Surrogate-model predictions

c-BN, pair made of the vanadium interstitial and a Ta-for-B substitution
functional: estimated HSE06
remark: shallow levels aren't counted
acceptor ionization energy (0/-1): 4.95 eV

rhombohedral LaAlO3 (space group R-3c), complex of substitutional Be on the La site and one Ga atom in place of a host La atom at nearest-neighbour separation
functional: estimated HSE06
complex binding energy, Be_La(0) + Ga_La(0) → Be_La–Ga_La(0): 0.46 eV

monoclinic ZrO2 (space group P21/c), oxygen vacancy paired with a F_i interstitial
functional: ML-HSE06
remark: shallow levels aren't counted
ε(+1/0) referenced to the valence band edge: 4.18 eV

alpha-quartz SiO2 (space group P3221), one Sn atom in place of a host Si atom with an empty Si lattice site as its nearest neighbour
functional: ML-HSE06
remark: shallow levels aren't counted
-1/-2 thermodynamic level (from VBM): 4.95 eV

monoclinic HfO2 (space group P21/c), vacancy of O next to interstitial Cu
functional: surrogate HSE06
remark: shallow levels aren't counted
ε(-1/-2) − E_V: 5.39 eV

wurtzite GaN, complex of Ge substituting for Ga and Ti substituting for Ga
functional: surrogate HSE06
remark: shallow levels aren't counted
depth of the +2/+1 level below the CBM: 0.83 eV

4H-SiC, Cl on C's site next to Cl on C's site
functional: ML-predicted HSE06
pair binding energy at total charge +3: 0.07 eV

zinc-blende InP (space group F-43m), Ti_In substitution paired with a Ti atom occupying an In site
functional: estimated HSE06
remark: shallow levels aren't counted
thermodynamic +1/0 level above the valence band: 0.95 eV

α-Al2O3, substitutional Be on the Al sublattice paired with Fe on the Al site
functional: ML-predicted HSE06
binding energy with pair and constituents neutral: 0.75 eV

rock-salt MgO, substitutional P on the O site paired with N occupying one O site at nearest-neighbour distance
functional: ML-HSE06
energy lowering upon pairing, N_O(0) + P_O(0) → N_O–P_O(0): 1.45 eV

anatase TiO2 (space group I41/amd), single Y atom replacing Ti and Lu substituting for Ti side by side
functional: ML-predicted HSE06
remark: shallow levels aren't counted
transition level below conduction band (+1/0): 2.83 eV

antiferrodistortive SrTiO3, W on the Sr sublattice in the first coordination shell of the Nb-on-Sr substitution
functional: surrogate HSE06
binding energy for Nb_Sr(+3) + W_Sr(+2) → Nb_Sr–W_Sr(+5): 0.07 eV

bixbyite In2O3, N at a site normally held by O paired with substitutional Si on the O site at nearest-neighbour distance
functional: surrogate HSE06
binding energy (positive if they attract) (Fermi level at mid-gap): 2.53 eV

3C-GaP, Mg_Ga-Se_P pair
functional: ML-estimated HSE06
neutral complex dissociation energy: 2.91 eV

wurtzite AlN, Nb_Al-Be_i pair
functional: estimated HSE06
remark: shallow levels aren't counted
position of the +2/+1 level above the VBM: 3.35 eV

hexagonal La2O3, first-neighbour pair formed by the Co_i defect and an interstitial Be atom
functional: surrogate HSE06
binding energy evaluated at mid-gap: -0.02 eV

quartz-type GeO2, defect pair of germanium-site indium and vanadium in an interstitial position
functional: estimated hybrid DFT (HSE06)
binding energy (positive if they attract) (Fermi level at mid-gap): 2.02 eV

GaSb, diffusing Ge interstitials carrying total charge 0, zinc-blende
functional: surrogate HSE06
migration barrier: 0.68 eV

β-Ga2O3 (space group C2/m), nearest-neighbor pair of a Cu_i interstitial and Mo at a Ga site
functional: estimated HSE06
remark: shallow levels aren't counted
ε(+3/+2) − E_V: 1.61 eV

cubic diamond (C), complex of an interstitial vanadium atom and a substitutional zirconium atom
functional: ML-estimated DFT-HSE06
remark: shallow levels aren't counted
(+/0) level relative to the valence band maximum: 3.43 eV

HfZrO4 (space group Pc), Ba-on-Hf substitution next to one Y atom in place of a host Hf atom, an ordered alloy
functional: estimated HSE06
energy lowering upon pairing, Ba_Hf(0) + Y_Hf(-1) → Ba_Hf–Y_Hf(-1): 0.11 eV

zinc-blende CdTe (space group F-43m), F_Te substitutional defect immediately neighbouring As substituting for Cd
functional: ML-estimated HSE06
binding energy (Fermi level at the valence band's top): 0.35 eV

bulk 2H-MoS2, nearest-neighbor pair of an oxygen atom at an interstitial site and interstitial fluorine
functional: ML-estimated HSE06
binding energy (positive if they attract) (F_i(-1) + O_i(0) → F_i–O_i(-1)): 0.26 eV

cubic GaAs, Ca_Ga-V_Ga pair
functional: ML-estimated HSE06
remark: shallow levels aren't counted
-2/-3 charge-state transition energy above the VBM: 0.87 eV